Compound & Space group & Method & Poisson's ratio \\
\hline
La3Mg3Co2Pt & #189 & ML-r2SCAN & 0.309 \\
TiPdSi & P-3m1 & ML-r2SCAN & 0.326 \\
potassium hexachlorostannate & #225 & ML-r2SCAN+rVV10 & 0.280 \\
RhCu2Zn & #119 & ML-r2SCAN & 0.350 \\
Ag2SnHgSe2S4 & #1 & ML-r2SCAN+rVV10 & 0.354 \\
Sr3Ca4 & #139 & ML-r2SCAN & 0.289 \\
Cs4P2S9 & C2/c & ML-r2SCAN & 0.288 \\
BaMg4Zn4HgS10 & #4 & ML-r2SCAN & 0.325 \\
Ba3Hf2ZrP2N4 & #166 & ML-r2SCAN+rVV10 & 0.244 \\
Mg2In2Bi5 & P4/mmm & ML-r2SCAN+rVV10 & 0.440 \\
Re(BF4)2 & #12 & ML-r2SCAN+U+rVV10 & 0.310 \\
AlTi(BO3)2 & #2 & ML-r2SCAN+U & 0.274 \\
Mg3TaV4As4 & #129 & ML-r2SCAN & 0.264 \\
Ca8Mg12Cu2Au5 & #164 & ML-r2SCAN & 0.320 \\
Al3SiGe2Ir2Ru3Rh & #6 & ML-r2SCAN & 0.298 \\
MgCaSiO4 & #62 & ML-r2SCAN+U & 0.267 \\
DyHg & #221 & ML-r2SCAN & 0.327 \\
Sc8CHf3S4 & R-3m & ML-r2SCAN & 0.248 \\
Y4TeS3 & #139 & ML-r2SCAN & 0.290 \\
Hf3C2N & #164 & ML-r2SCAN & 0.187 \\
BaMnIn4 & #51 & ML-r2SCAN & 0.247 \\
ThCr2Si2-type TbIr2Si2 & - & ML-r2SCAN & 0.244 \\
CaLa5Te8 & I-4 & ML-r2SCAN+rVV10 & 0.287 \\
CaY2Pd5 & I4/mmm & ML-r2SCAN & 0.338 \\